Estimates from a network trained on simulations (not simulated directly).

SrBi2Nb2O9 in Cmc21, Pt on Bi's site, in the growth that favours it most / ML-r²SCAN with HSE06 band edges (remark: further charges may be stable) / defect formation energy ΔHD,q (q = +1, EF = EV) 0.05 eV